formula; method; remark; result
junction between InSb₀.₀₆₂₅As₀.₉₃₇₅ and GaSb₀.₆₈₇₅As₀.₃₁₂₅, coherently strained to (001)-oriented AlAs₀.₁₈₇₅P₀.₈₁₂₅; ML-HSE06+SOC; this method failed a lab check; conduction-band edge of GaAs₀.₃₁₂₅Sb₀.₆₈₇₅ above that of InAs₀.₉₃₇₅Sb₀.₀₆₂₅ 0.7 eV
junction between AlP₀.₁₂₅As₀.₈₇₅ and AlAs₀.₃₇₅P₀.₅₆₂₅Sb₀.₀₆₂₅, coherently strained to (001)-oriented GaAs; ML-HSE06+SOC; this method failed a lab check; conduction-band edge of AlAs₀.₃₇₅P₀.₅₆₂₅Sb₀.₀₆₂₅ above that of AlAs₀.₈₇₅P₀.₁₂₅ -0.2 eV
junction between In₀.₁₂₅Al₀.₃₇₅Ga₀.₅N and Ga₀.₁₂₅Al₀.₈₇₅N, coherently strained to (0001)-oriented In₀.₀₆₂₅Al₀.₉₃₇₅N; ML-HSE06+SOC; this method failed a lab check; conduction-band edge of Al₀.₈₇₅Ga₀.₁₂₅N above that of In₀.₁₂₅Al₀.₃₇₅Ga₀.₅N 1.2 eV
junction between Ga₀.₁₂₅Al₀.₈₇₅N and Al₀.₈₁₂₅In₀.₁₈₇₅N, coherently strained to (0001)-oriented AlN; ML-HSE06+SOC; this method failed a lab check; conduction-band edge of In₀.₁₈₇₅Al₀.₈₁₂₅N above that of Al₀.₈₇₅Ga₀.₁₂₅N -1.0 eV
junction between Ge₀.₉₆₈₇₅Si₀.₀₃₁₂₅ and Zn₀.₆₈₇₅Mg₀.₃₁₂₅S₀.₁₈₇₅Se₀.₈₁₂₅, coherently strained to (110)-oriented Ge; ML-HSE06+SOC; this method failed a lab check; conduction-band edge of Zn₀.₆₈₇₅Mg₀.₃₁₂₅S₀.₁₈₇₅Se₀.₈₁₂₅ above that of Si₀.₀₃₁₂₅Ge₀.₉₆₈₇₅ 0.1 eV
junction between GaSb₀.₉₃₇₅As₀.₀₆₂₅ and In₀.₄₃₇₅Al₀.₃₇₅Ga₀.₁₈₇₅As, coherently strained to (001)-oriented InP; ML-HSE06+SOC; this method failed a lab check; conduction-band edge of In₀.₄₃₇₅Al₀.₃₇₅Ga₀.₁₈₇₅As above that of GaAs₀.₀₆₂₅Sb₀.₉₃₇₅ -0.5 eV
GaAs0.8125P0.1875/GaAs on AlAs0.3125P0.6875(001); ML-HSE06+SOC; this method failed a lab check; conduction-band edge of GaAs above that of GaAs₀.₈₁₂₅P₀.₁₈₇₅ -0.1 eV
junction between indium phosphide and Al₀.₁₂₅Ga₀.₈₇₅As₀.₅₆₂₅Sb₀.₄₃₇₅, coherently strained to (001)-oriented InP; ML-HSE06+SOC; this method failed a lab check; conduction-band edge of Al₀.₁₂₅Ga₀.₈₇₅As₀.₅₆₂₅Sb₀.₄₃₇₅ above that of InP 0.2 eV
junction between Ge₀.₇₁₈₇₅Si₀.₂₈₁₂₅ and Ge₀.₅Si₀.₅, coherently strained to (110)-oriented Cd₀.₆₂₅Mg₀.₃₇₅S; ML-HSE06+SOC; this method failed a lab check; conduction-band edge of Si₀.₅Ge₀.₅ above that of Si₀.₂₈₁₂₅Ge₀.₇₁₈₇₅ 0.0 eV
In0.3125Ga0.6875P/AlAs on InAs(001); ML-HSE06+SOC; this method failed a lab check; conduction-band edge of AlAs above that of In₀.₃₁₂₅Ga₀.₆₈₇₅P 0.3 eV
junction between In₀.₁₂₅Al₀.₈₇₅As₀.₂₅Sb₀.₇₅ and Ga₀.₈₁₂₅Al₀.₁₈₇₅Sb, coherently strained to (001)-oriented In₀.₁₂₅Al₀.₈₇₅Sb; ML-HSE06+SOC; this method failed a lab check; conduction-band edge of Al₀.₁₈₇₅Ga₀.₈₁₂₅Sb above that of In₀.₁₂₅Al₀.₈₇₅As₀.₂₅Sb₀.₇₅ -0.3 eV
junction between Ga₀.₂₅In₀.₇₅As and Mg₀.₁₈₇₅Cd₀.₈₁₂₅S, coherently strained to (001)-oriented InP; ML-HSE06+SOC; this method failed a lab check; conduction-band edge of Cd₀.₈₁₂₅Mg₀.₁₈₇₅S above that of In₀.₇₅Ga₀.₂₅As 0.4 eV
junction between gallium arsenide and Al₀.₅In₀.₅P, coherently strained to (001)-oriented AlP₀.₈₁₂₅Sb₀.₁₈₇₅; ML-HSE06+SOC; this method failed a lab check; conduction-band edge of In₀.₅Al₀.₅P above that of GaAs 0.0 eV
junction between aluminum nitride and In₀.₁₈₇₅Al₀.₄₃₇₅Ga₀.₃₇₅N, coherently strained to (0001)-oriented GaN; ML-HSE06+SOC; this method failed a lab check; conduction-band edge of In₀.₁₈₇₅Al₀.₄₃₇₅Ga₀.₃₇₅N above that of AlN -1.4 eV
Al0.125Ga0.875N/Mg0.125Cd0.0625Zn0.8125O on Al0.1875Ga0.8125N(0001); ML-HSE06+SOC; this method failed a lab check; conduction-band edge of Mg₀.₁₂₅Cd₀.₀₆₂₅Zn₀.₈₁₂₅O above that of Al₀.₁₂₅Ga₀.₈₇₅N -0.5 eV
junction between Sn₀.₀₉₃₇₅Ge₀.₉₀₆₂₅ and indium phosphide, coherently strained to (110)-oriented GaAs; ML-HSE06+SOC; this method failed a lab check; conduction-band edge of InP above that of Ge₀.₉₀₆₂₅Sn₀.₀₉₃₇₅ 0.1 eV